# Output of a DFT surrogate for materials that may not exist (not calculations)

crystal	space group	theory	electron effective mass [m_e]
Al20In3O48Tl9	#17	ML-r2SCAN	0.4
C2H8Co2O8P2	#14	ML-r2SCAN+rVV10	42
C2MgN4Zn	#147	ML-r2SCAN	0.9
Ge3NaSbTe5	#82	ML-r2SCAN+rVV10	0.27
Br4InRbZn	#63	ML-r2SCAN+rVV10	0.7
C8H3Cl2FN2	P21/c	ML-r2SCAN+rVV10	5
Mn(C3H6O)2(SCN)2	#2	ML-r2SCAN+rVV10	6
AgBiF6Hg	#143	ML-r2SCAN	0.9
Ge7H7CuINO2	P21/c	ML-r2SCAN+rVV10	0.8
AlBa2NbS6	#2	ML-r2SCAN	0.6
C8H5ClN4	#4	ML-r2SCAN+rVV10	6
LaO7Si2Sn	#5	ML-r2SCAN+U	4